According to ML-DFT (r2SCAN), LuScCrGa3O9(21-30) surface [P6_3cm] has an ionization potential of 5.24 eV.
According to ML-r2SCAN with hybrid band edges, a SiGe channel with an a-Nb0.7In0.3O2.2 dielectric (remark: a learned potential made the glass; this method failed a lab check) has a conduction band discontinuity (barrier for electrons) of 0.55 eV.
According to ML-HSE06 with spin-orbit coupling where it matters, over all directions, Ta2CrO6F [Imma] has a CBM effective mass of 0.74 m_0.
At the ML-r2SCAN+rVV10 level, tantalum(III) nitride [Pnma] (remark: without LO-TO splitting) shows a top zone-centre optical mode of 671 cm⁻¹.
At the ML model of a dielectric-dependent hybrid + spin-orbit coupling level, NaTa0.5Sb0.5O3/SrZr0.75Ge0.25O3 on PrScO3(001) (remark: this method failed a lab check) shows a barrier height for electrons going from NaTa0.5Sb0.5O3 to SrZr0.75Ge0.25O3 of 1.43 eV.
According to ML-r2SCAN+rVV10, the (001) surface of Ag2ZnSnS4 [I-42m] has an ionization potential of 5.27 eV.
According to ML-vdW-DF3-opt2, Pb2HfO4 [P4_2/mbc] has an estimated bandgap of 2.21 eV.
According to ML-DFT (r2SCAN), Sc2PdB3N3Bi [R3] has an E_f of -1.20 eV atom⁻¹.
According to ML-r2SCAN+rVV10 with HSE06 band edges, Pt(001) on PbF2(111) (fluorite structure) has an electron Schottky barrier of 3.21 eV.
According to ML-r2SCAN+U, barium lanthanum indate [P2_1/c] has a mh* of 1.69 m_0.
According to ML-r2SCAN+U, AgYFeF6 [P-31c] has a mh* of 22.4 m_0.
At the ML-r2SCAN+rVV10 level, BaPbCl2F2 [P4/nmm] shows an E_f of -2.94 eV atom⁻¹.
According to ML-DFT (r2SCAN), crystalline Ta3Ru deposited on a-SiO2 (remark: a learned potential made the glass) has a rigid work of separation of 2.33 J/m².
According to ML-hybrid DFT (HSE06), CsFeGaV3O11 [Pnma] has an estimated bandgap of 3.75 eV.
At the ML-r2SCANh level, KYTh2Se3O3 [P-3m1] (remark: without LO-TO splitting) shows a top zone-centre optical mode of 535 cm⁻¹.
At the ML-DD-r2SCANH level, yttrium orthoniobate [P4_2/n] shows an estimated bandgap of 6.09 eV.